# Surrogate-model predictions for possibly hypothetical materials

At the ML-r²SCAN+rVV10 level, Ca5As2O2 (C2/m) shows a C13 of 32 GPa.

At the ML-r²SCAN+rVV10 level, Y5AsTe5 (C2/m) shows a C13 of 31 GPa.

At the ML-DFT-r2SCAN level, CuRu (P4/mmm) shows a C13 of 193 GPa.

At the ML-DFT-r2SCAN level, Ta10Nb5V3Ru4Rh2 (P-6m2) shows a C13 of 156 GPa.

At the ML-DFT-r2SCAN level, Sc2ZnAl9 (P4/mmm) shows a C13 of 61 GPa.

At the ML-DFT-r2SCAN level, Pd4HfSi3 (Pm) shows a C13 of 134 GPa.

According to ML-DFT-r2SCAN, Y4RhIn3 (P4/mmm) has a C13 of 61 GPa.

At the ML-DFT-r2SCAN level, BaPt3In4 (R-3m) shows a C13 of 49 GPa.

At the ML-DFT-r2SCAN level, RbAu3S2 (C2/m) shows a C13 of 19 GPa.

At the ML-r²SCAN+rVV10 and r²SCAN level, C25H20N2O8 (P1) shows a C13 of 11 GPa.

At the ML-DFT-r2SCAN level, Ti3Ni2Al7 (P3m1) shows a C13 of 65 GPa.

According to ML-DFT-r2SCAN, Sr2Pt4SbAs3 (P-4m2) has a C13 of 95 GPa.

At the ML-DFT-r2SCAN level, La12Mn7In4C3 (P6_3/mmc) shows a C13 of 26 GPa.

According to ML-DFT-r2SCAN, AlRuIrO6 (P-31c) has a C13 of 159 GPa.

At the ML-r²SCAN+U level, Ca2TaWO6 (C2/m) shows a C13 of 131 GPa.

At the ML-DFT-r2SCAN level, Zr5TiIn4 (P4/mmm) shows a C13 of 80 GPa.

At the ML-r²SCAN+U level, Co2LuV3(PO4)6 (P1) shows a C13 of 99 GPa.

At the ML-r²SCAN+rVV10 level, Th2TeSeS2 (P-1) shows a C13 of 47 GPa.

According to ML-DFT-r2SCAN, CaPt8Si2 (C2/m) has a C13 of 145 GPa.

According to ML-DFT-r2SCAN, BiNi2O4 (C2/m) has a C13 of 104 GPa.

At the ML-DFT-r2SCAN level, ScInGaN (P4/nmm) shows a C13 of 45 GPa.

According to ML-DFT-r2SCAN, CaLaAuGe2 (C2/m) has a C13 of 40 GPa.

According to ML-r²SCAN+rVV10, IrSnS3 (P2_1/m) has a C13 of 25 GPa.

According to ML-r²SCAN+U and HSE06, SrDy2Fe2O7 (I4mm) has a C13 of 115 GPa.